Q: What does an ML model of a learned potential give for amorphous Si74Ti17Al9 oxide?
A: The density is 2.34 g/cm³.

Q: What does an ML model of a learned potential give for amorphous S26Ga19Si5Se50?
A: The density is 3.67 g/cm³.

Q: What does an ML model of a learned potential give for non-crystalline Al₂₄.₈Si₁₅.₂O₄₅N₁₅?
A: The density is 2.81 g/cm³.

Task: estimate the ML model of a learned potential result for non-crystalline Al₃₃.₂Si₈.₈O₃₈.₈N₁₉.₁.
Answer: density 2.93 g/cm³

Q: What does an ML model of a learned potential give for non-crystalline Ga₂₉.₃Ta₈.₇O₅₄.₆N₇.₄?
A: The density is 5.25 g/cm³.

Task: estimate the ML model of a learned potential result for non-crystalline GeSiTeSe (atomic ratio Ge:Si:Te:Se = 13:57:16:14).
Answer: density 3.93 g/cm³

Task: estimate the ML model of a learned potential result for amorphous As43Ge12S41Se4.
Answer: density 3.39 g/cm³

Q: What does an ML model of a learned potential give for non-crystalline GaGeAsSe (atomic ratio Ga:Ge:As:Se = 12:43:6:39)?
A: The density is 4.77 g/cm³.

Q: What does an ML model of a learned potential give for amorphous La49Al30Pr21 oxide?
A: The density is 5.34 g/cm³.

Q: What does an ML model of a learned potential give for non-crystalline Sc₃₂.₂La₇.₈Y₃.₅O₃₉N₁₇.₅?
A: The density is 4.49 g/cm³.

Q: What does an ML model of a learned potential give for amorphous Ge59Ga5Se14S22?
A: The density is 4.33 g/cm³.

Q: What does an ML model of a learned potential give for amorphous Zr48Sb32Y11Ti9 oxide?
A: The density is 4.77 g/cm³.

Task: estimate the ML model of a learned potential result for amorphous Si60Ta21La19 oxide.
Answer: density 4.14 g/cm³

Task: estimate the ML model of a learned potential result for non-crystalline Ti₁₇.₄Al₁₁.₇Si₈.₇O₄₆.₆N₁₅.₅.
Answer: density 3.52 g/cm³

Q: What does an ML model of a learned potential give for amorphous Sb60Y31Ta9 oxide?
A: The density is 5.00 g/cm³.

Task: estimate the ML model of a learned potential result for amorphous Ge25Ga13S51Se11.
Answer: density 3.35 g/cm³

Task: estimate the ML model of a learned potential result for non-crystalline Sc₁₆.₆Mg₁₁.₈Ga₇.₇Ta₄.₅O₅₉.₄.
Answer: density 4.48 g/cm³

Task: estimate the ML model of a learned potential result for non-crystalline Si₂₇.₇Ta₆.₉O₅₀.₃N₁₅.
Answer: density 3.54 g/cm³

Q: What does an ML model of a learned potential give for non-crystalline Si₂₈.₂Mg₇.₂Y₄.₈O₃₇.₇N₂₂.₁?
A: The density is 3.07 g/cm³.

Task: estimate the ML model of a learned potential result for non-crystalline GeSiAsTe (atomic ratio Ge:Si:As:Te = 18:8:32:42).
Answer: density 4.92 g/cm³

Q: What does an ML model of a learned potential give for amorphous S91Mg9 oxynitride with 36% N?
A: The density is 3.10 g/cm³.

Q: What does an ML model of a learned potential give for non-crystalline GaGeAsTeSe (atomic ratio Ga:Ge:As:Te:Se = 11:5:29:9:46)?
A: The density is 4.55 g/cm³.

Task: estimate the ML model of a learned potential result for amorphous S11Si14Te75.
Answer: density 4.85 g/cm³

Task: estimate the ML model of a learned potential result for amorphous As60Al30Mg10 oxide.
Answer: density 3.33 g/cm³

Task: estimate the ML model of a learned potential result for non-crystalline SbTe (atomic ratio Sb:Te = 13:87).
Answer: density 6.04 g/cm³

Q: What does an ML model of a learned potential give for amorphous Si79Al12Ta9 oxide?
A: The density is 2.66 g/cm³.

Q: What does an ML model of a learned potential give for amorphous Ti52Ge42Al6 oxynitride with 12% N?
A: The density is 3.98 g/cm³.

Q: What does an ML model of a learned potential give for amorphous S86Sc9Mg5 oxide?
A: The density is 2.90 g/cm³.

Q: What does an ML model of a learned potential give for non-crystalline AsSbSe (atomic ratio As:Sb:Se = 8:22:70)?
A: The density is 4.86 g/cm³.

Q: What does an ML model of a learned potential give for amorphous Si24Sb6Ga2Se68?
A: The density is 3.51 g/cm³.

Task: estimate the ML model of a learned potential result for amorphous Si86La14 oxynitride with 22% N.
Answer: density 3.08 g/cm³

Task: estimate the ML model of a learned potential result for amorphous Sb65Y35 oxide.
Answer: density 4.73 g/cm³